Estimates, from a fitted model

For each compound: ML-estimated Young's modulus [GPa]; ML-estimated coefficient of thermal conductivity [W/mK]; ML-estimated Debye temperature [kelvins]; ML-estimated mean atomic volume [Å³/atom]
Pr0.04Nd1.96MgGe2 | 118 7.1 314 24.1
Tb3Co0.77Si3.23 | 162 4.1 372 19.66
Mg0.86Sc2.14 | 74 12 355 24.1
Nb0.96Rh0.04 | 92 33 274 17.81
NbCr2PO8 | 200 4.1 590 11.35
Hf3AlCN | 300 18 429 14.57
LiRh2Ge | 214 90 400 12.64
Fm-3m Ti0.14Ta0.86C | 528 36 624 10.89
ordered Ti0.5Hf2Zr0.5N2 | 319 18 425 13.40
Cu3Al | 119 150 334 12.40
Ti2MnAu9 | 127 17 197 16.66
Ni12Co | 230 120 466 10.91
MnAlRu2 | 289 18 443 13.37
Al2(CoSi)3 | 242 48 585 12.81
Hf0.52Ti1.48O4 | 226 3.1 566 10.84
Ge6H7I3O | 17.5 1.5 157 21.9
C2/c CdH6BrN2 | 26.0 1.5 245 12.26
Ta0.11V0.89C | 466 26 865 9.48
LiTeZr12O4 | 158 6.2 312 17.63
P63/mmc Re2Si | 332 18 363 13.64
Mg2O3 | 242 15 815 9.57
Rh3Si5 | 241 24 485 14.01
Tm2C3O9 | 89 2.8 387 12.21
Nb3Co3CuGeO15 | 197 2.6 524 11.04